Rough figures, taken from calculations and perturbed at random

1. Si2N2O (Cmc21), F on O's site next to a vacancy of Si: approximate HSE06 hybrid DFT (remark: the host may rearrange around v_Si(-2); v_Si can rearrange into a lower defect) E_bind for F_O⁺ + V_Si²⁻ ⇌ (F_O–V_Si)⁻ (> 0 is attractive) 3.53 eV
2. beta-gallium oxide, Zn-for-Ga substitution complexed with a Be-for-Ga substitution: approximate HSE06 hybrid DFT E_bind for Be_Ga⁰ + Zn_Ga⁻ ⇌ (Be_Ga–Zn_Ga)⁻ (> 0 is attractive) 0.26 eV
3. polar orthorhombic hafnium oxide (Pca21), O-site vacancy complexed with a Zr-for-Hf substitution: approximate HSE06 hybrid DFT E_bind for Zr_Hf⁰ + V_O²⁻ ⇌ (Zr_Hf–V_O)²⁻ (> 0 is attractive) 0.21 eV
4. monoclinic ZrO2 (P21/c), Ga on Zr's site next to N on O's site: approximate HSE06 hybrid DFT E_bind for Fermi level at the conduction band minimum (> 0 is attractive) 0 eV
5. hexagonal boron nitride, H interstitial complexed with a H interstitial: approximate HSE06 hybrid DFT E_bind for H_i⁻ + H_i⁺ ⇌ (H_i–H_i)⁰ (> 0 is attractive) 2.9 eV
6. zinc-blende GaAs (F-43m), N on As's site next to O on As's site: approximate HSE06 hybrid DFT E_bind for Fermi level in the middle of the gap (> 0 is attractive) 0.55 eV
7. silicon, F interstitial complexed with substitutional C: approximate HSE06 hybrid DFT E_bind for Fermi level at the valence band maximum (> 0 is attractive) 0.01 eV
8. zinc oxide, Li interstitial complexed with an Ag-for-Zn substitution: approximate HSE06 hybrid DFT E_bind for neutral defects (> 0 is attractive) 2.1 eV
9. CuAu-type In0.5Ga0.5As, Si-for-In substitution complexed with a C-for-As substitution, atomically ordered alloy: approximate HSE06 hybrid DFT (remark: C_As–Si_In(0) can rearrange into a lower defect) E_bind for neutral defects (> 0 is attractive) 0.43 eV
10. wurtzite GaN (P63mc), B on Ga's site next to interstitial H: approximate HSE06 hybrid DFT E_bind for neutral defects (> 0 is attractive) 0.67 eV
11. germanium, substitutional Sn complexed with substitutional C: approximate HSE06 hybrid DFT E_bind for Fermi level in the middle of the gap (> 0 is attractive) -0.01 eV
12. low quartz (silica), N-for-O substitution complexed with a F-for-O substitution: approximate HSE06 hybrid DFT (remark: F_O–N_O(0) has rearranged away from the named sites) E_bind for F_O⁺ + N_O⁻ ⇌ (F_O–N_O)⁰ (> 0 is attractive) 3.99 eV
13. indium phosphide, Sn-for-In substitution complexed with an O-for-P substitution: approximate HSE06 hybrid DFT E_bind for Fermi level at the valence band maximum (> 0 is attractive) -0.62 eV
14. corundum (alumina), O self-interstitial complexed with an O self-interstitial: approximate HSE06 hybrid DFT (remark: the host may rearrange around O_i(+2)) E_bind for Fermi level at the valence band maximum (> 0 is attractive) 0.34 eV
15. diamond (carbon), Al-vacancy complex: approximate HSE06 hybrid DFT E_bind for neutral defects (> 0 is attractive) 6.49 eV
16. hafnon (hafnium silicate), H interstitial complexed with a H interstitial: approximate HSE06 hybrid DFT E_bind for H_i⁺ + H_i⁺ ⇌ (H_i–H_i)²⁺ (> 0 is attractive) -0.43 eV